Output of a DFT surrogate

ML-DFT (r2SCAN) gives BaErLiS3 (P21) a hole effective mass mh* of 1.00 mₑ.
ML-DFT (r2SCAN) gives Na3Rh(PS4)2 (#12) a hole effective mass mh* of 2.10 mₑ.
ML-DFT (r2SCAN) predicts that LiSeH (#40) has a hole effective mass mh* of 0.97 mₑ.
ML-r2SCAN+rVV10 gives Cs4La3Zr2BiSe12 (#14) a hole effective mass mh* of 1.42 mₑ.
ML-r2SCAN+rVV10 predicts that C10H13ClS4O (#9) has a hole effective mass mh* of 12.5 mₑ.
ML-r2SCAN+U gives Na2MgZr2O6 (#12) a hole effective mass mh* of 3.01 mₑ.
ML-r2SCAN+rVV10 gives CsGa3Te8Cl12 (#2) a hole effective mass mh* of 3.5 mₑ.
ML-r2SCAN+U predicts that Ac2CdOsN8 (P-1) has a hole effective mass mh* of 2.01 mₑ.
ML-DFT (r2SCAN) gives AgCuZrS3 (#62) a hole effective mass mh* of 0.95 mₑ.
ML-r2SCAN+U predicts that CuMg2IrO6 (P21/c) has a hole effective mass mh* of 2.88 mₑ.
ML-r2SCAN+rVV10 predicts that Lu2CdSe4 (#62) has a hole effective mass mh* of 0.69 mₑ.
ML-r2SCAN+U gives Ni2Mn3Nb(AsO4)6 (#1) a hole effective mass mh* of 5.0 mₑ.
ML-DFT (r2SCAN) gives BaLaMgTaO6 (#216) a hole effective mass mh* of 2.04 mₑ.
ML-r2SCAN+U gives Cs2CrF6 (#225) a hole effective mass mh* of 26.6 mₑ.
ML-DFT (r2SCAN) predicts that Hg2PdF8 (#2) has a hole effective mass mh* of 4.3 mₑ.
ML-r2SCAN+U predicts that Cs3MnF7 (#127) has a hole effective mass mh* of 5.4 mₑ.
ML-r2SCAN+rVV10 predicts that C6H6N2O4 (#7) has a hole effective mass mh* of 5.8 mₑ.
ML-r2SCAN+rVV10 gives Be4TeS3 (#121) a hole effective mass mh* of 0.65 mₑ.
ML-r2SCAN+rVV10 gives Cs3Sr2UTe6 (#12) a hole effective mass mh* of 3.4 mₑ.
ML-r2SCAN+rVV10 gives Ga8SbAs7 (C2) a hole effective mass mh* of 0.35 mₑ.
ML-DFT (r2SCAN) gives LiMo2SbO8 (C2/c) a hole effective mass mh* of 3.14 mₑ.
ML-r2SCAN+rVV10 predicts that LiAgBr2 (#156) has a hole effective mass mh* of 1.92 mₑ.
ML-r2SCAN+rVV10, averaged at 300 K gives PdThSe2 (#156) a ⟨mh*⟩ of 0.96 mₑ.
ML-r2SCAN+U predicts that K2Cu3Ge4SiO14 (#2) has a hole effective mass mh* of 14.1 mₑ.